# Approximate values from a learned model for possibly hypothetical materials

- Ag4 Cr1 Nb1 S8 Sr2 (space group R3, #146): ML-r²SCAN mean electron effective mass 3.0 m_e
- Bi12CoTa3O28 (space group P1): ML-r²SCAN mean electron effective mass 7.4 m_e
- HgMn6O13 (space group P-1): ML-r²SCAN+U mean electron effective mass 2.9 m_e
- K2Mg[B6O7(OH)6]2·2H2O (space group P-1): ML-r²SCAN+rVV10 mean electron effective mass 0.60 m_e
- RbNbO(As2O7) (space group P21/c): ML-r²SCAN mean electron effective mass 3.6 m_e
- Al2 Cr1 Li3 O6 (space group C2/m, #12): ML-r²SCAN+U mean electron effective mass 9.5 m_e
- Cl3 O1 V1 (space group Pnma, #62): ML-r²SCAN+rVV10 mean electron effective mass 14.4 m_e
- Ba3 Ga2 Li1 O7 (space group C2/c, #15): ML-r²SCAN mean electron effective mass 6.1 m_e
- Na2 O1 Se3 U1 (space group Immm, #71): ML-r²SCAN+rVV10 mean electron effective mass 4.2 m_e
- CsCdCl$_3$ (cesium cadmium chloride) (space group P4/mbm, #127): ML-r²SCAN+rVV10 mean electron effective mass 0.37 m_e
- Cu3 F8 Mg1 (space group P1, #1): ML-r²SCAN mean electron effective mass 20.8 m_e
- Zn4Cd3Si4HgTe16 (space group R3): ML-r²SCAN mean electron effective mass 0.46 m_e
- As1 In3 S3 (space group Pmn2$_1$, #31): ML-r²SCAN+rVV10 mean electron effective mass 0.161 m_e
- Cu3 Nb1 Se2 Te2 (space group C2, #5): ML-r²SCAN, without spin-orbit coupling, over all directions mean electron effective mass 1.07 m_e
- Br8 Sn1 Sr3 (space group C222, #21): ML-r²SCAN+rVV10 mean electron effective mass 1.09 m_e
- Cd6 S3 Se1 Te2 (space group P1, #1): ML-r²SCAN+rVV10 mean electron effective mass 0.132 m_e
- C$_6$H$_6$CeNO$_8$S (space group P$\bar{1}$, #2): ML-r²SCAN+rVV10 mean electron effective mass 11.7 m_e
- Ca3Fe2O6 (space group R-3c): ML-r²SCAN+U mean electron effective mass 9.4 m_e
- MgV4O8 (space group C2): ML-r²SCAN+U mean electron effective mass 5.7 m_e
- CsSbAs (space group I-4): ML-r²SCAN+rVV10 mean electron effective mass 0.62 m_e
- Tb$_2$O$_2$S (terbium oxysulfide) (space group P$\bar{3}$m1, #164): ML-r²SCAN mean electron effective mass 0.66 m_e
- Cd4 Hg1 Se4 Te2 Zn1 (space group C2, #5): ML-r²SCAN+rVV10 mean electron effective mass 0.088 m_e
- Mg1 N1 Sb1 Sr2 (space group P$\bar{1}$, #2): ML-r²SCAN mean electron effective mass 0.39 m_e
- Br4 O1 P6 (space group P2$_1$, #4): ML-r²SCAN+rVV10 mean electron effective mass 2.22 m_e
- Br4 Cl2 K2 Os1 (space group C2/m, #12): ML-r²SCAN+rVV10 mean electron effective mass 8.6 m_e
- Cl(CO)$_3$(OH)·H$_2$O (space group I$\bar{4}$, #82): ML-r²SCAN+rVV10 mean electron effective mass 4.7 m_e
- Ag1 Rb2 Sb1 (space group Cmcm, #63): ML-r²SCAN+rVV10 mean electron effective mass 0.39 m_e
- SmSO3 (space group Pnma): ML-r²SCAN+U mean electron effective mass 1.80 m_e
- BaScInTe4 (space group I-4): ML-r²SCAN+rVV10 mean electron effective mass 1.10 m_e
- Br6 Gd1 Rb1 Sn1 (space group P312, #149): ML-r²SCAN+rVV10 mean electron effective mass 24.8 m_e
- BaMoO$_4$ (barium molybdate) (space group R$\bar{3}$, #148): ML-HSE06 with spin-orbit coupling where it matters, over all directions mean electron effective mass 4.5 m_e
- C$_{11}$H$_{15}$ClN$_4$O (space group P$\bar{1}$, #2): ML-r²SCAN+rVV10 mean electron effective mass 6.6 m_e